Estimated by a model fitted to DFT

film of Pbcn W₂C(111) on P6/mmm YSi₂(101̄1) by ML-estimated r2SCAN+rVV10 → work of separation W_sep 3.23 J m-2
Os(0001) on OsO2(110) (rutile structure) by ML-estimated r2SCAN+rVV10 (remark: this method has passed no lab check, and failed one on pairs that react) → work of separation W_sep 2.57 J m-2
film of P6/mmm AlB₂(0001) on Fm3̄m Th(111) by ML-estimated r2SCAN+rVV10 → work of separation W_sep 3.82 J m-2
film of P6₃/mmc Ru(0001) on Fd3̄m Si(110) by ML-estimated r2SCAN+rVV10 (remark: this method failed a lab check: work of separation) → work of separation W_sep 4.27 J m-2
film of P6₃/mmc MnSb(101̄0) on Ima2 Ba₂In₂O₅(100) by ML-estimated r2SCAN+rVV10 (remark: this method failed a lab check: work of separation) → work of separation W_sep 2.32 J m-2
film of P4₂/nmc ZrO₂(001) on P4₃2₁2 ZnP₂(001) by ML-estimated r2SCAN+rVV10 → work of separation W_sep 0.76 J m-2
film of P6₃/mmc Ti(101̄1) on P6₃/mmc Re(101̄1) by ML-estimated r2SCAN+rVV10 → work of separation W_sep 5.85 J m-2
film of Fm3̄m Fe₃Al(110) on Pnma PdGe(111) by ML-estimated r2SCAN+rVV10 → work of separation W_sep 3.1 J m-2
film of Fm3̄m NbN(100) on Pnma AlO₂H(100) by ML-estimated r2SCAN+rVV10 (remark: this method failed a lab check: work of separation) → work of separation W_sep 0.57 J m-2
film of P4/nmm PrOI(001) on Fd3̄m Si(100) by ML-estimated r2SCAN+rVV10 → work of separation W_sep 0.36 J m-2
film of I4/mmm TiAl₃(112) on Cmce BaSiN₂(010) by ML-estimated r2SCAN+rVV10 (remark: this method failed a lab check: work of separation) → work of separation W_sep 0.51 J m-2
film of Pm3̄m MgAu(111) on R3̄m NaYS₂(101̄4) by ML-estimated r2SCAN+rVV10 (remark: this method failed a lab check: work of separation) → work of separation W_sep 0.9 J m-2
I-4 Ni3P(110) on Fm-3m Pt(100) by ML-estimated r2SCAN+rVV10 → work of separation W_sep 3.5 J m-2
Pm-3m CuAu3(100) on Pbca PdSe2(001) by ML-estimated r2SCAN+rVV10 (remark: this method failed a lab check: work of separation) → work of separation W_sep 1.5 J m-2
film of Pm3̄m Ti₃AlC(100) on P4/mbm Mo₃B₂(201) by ML-estimated r2SCAN+rVV10 → work of separation W_sep 4.22 J m-2
Ce(111) on N-ended MoN(11−20) (δ-MoN structure) by ML-estimated r2SCAN+rVV10 (remark: this method has passed no lab check, and failed one on pairs that react) → work of separation W_sep 3.53 J m-2
film of Pbam Bi₂Al₄O₉(010) on Pnma YScO₃(100) by ML-estimated r2SCAN+rVV10 → work of separation W_sep 0.75 J m-2
film of Fm3̄m SrF₂(110) on Pbca PdSe₂(001) by ML-estimated r2SCAN+rVV10 → work of separation W_sep 0.34 J m-2
film of I4̄3d Sc₄C₃(100) on I4/mmm Ba₂ZrS₄(001) by ML-estimated r2SCAN+rVV10 → work of separation W_sep 1.4 J m-2
Pb(001)/fluorite-structured BaF₂(111) stack by ML-estimated r2SCAN+rVV10 (remark: this method failed a lab check: a work of adhesion's change between two substrates) → work of separation W_sep 0.26 J m-2
film of Cmcm CaTi₂O₄(001) on I4₁/amd ZrSiO₄(110) by ML-estimated r2SCAN+rVV10 (remark: this method failed a lab check: work of separation) → work of separation W_sep 1.39 J m-2
P-3m1 PdTe2(0001) on C2/m Ni3Sn4(20-1) by ML-estimated r2SCAN+rVV10 → work of separation W_sep 1.29 J m-2
film of P4/mmm FePt(101) on P6₃/mmc Tl(101̄0) by ML-estimated r2SCAN+rVV10 → work of separation W_sep 2.03 J m-2
film of Fm3̄m Ag(100) on I4/mcm Ta₅Ge₃(110) by ML-estimated r2SCAN+rVV10 → work of separation W_sep 2.63 J m-2
film of P4/mmm TaRu(111) on Pm3̄m YMg(110) by ML-estimated r2SCAN+rVV10 → work of separation W_sep 3.54 J m-2
Al(111)/anti-CdI2-structured Nb₂C(0001) stack by ML-estimated r2SCAN+rVV10 (remark: this method has passed no lab check, and failed one on pairs that react) → work of separation W_sep 3.94 J m-2
film of R3̄m Sb₂Te₂Se(0001) on P4₂/mnm GeO₂(100) by ML-estimated r2SCAN+rVV10 → work of separation W_sep 0.24 J m-2
film of Cmcm TaB(111) on I4/mcm BaTe₂(101) by ML-estimated r2SCAN+rVV10 (remark: this method failed a lab check: work of separation) → work of separation W_sep 1.84 J m-2
film of Fm3̄m Cu(110) on Pbcn MgNb₂O₆(100) by ML-estimated r2SCAN+rVV10 (remark: this method failed a lab check: work of separation) → work of separation W_sep 1.24 J m-2
film of Pm3̄m PrHg(100) on F4̄3m SiGe(110) by ML-estimated r2SCAN+rVV10 (remark: this method failed a lab check: work of separation) → work of separation W_sep 2.74 J m-2
Pmmn Cu3Ge(100) on Cmcm Hf3AlN(021) by ML-estimated r2SCAN+rVV10 → work of separation W_sep 3.42 J m-2
film of Pm3̄m LaMg(100) on Ibam Ti₆Ge₅(010) by ML-estimated r2SCAN+rVV10 → work of separation W_sep 2.41 J m-2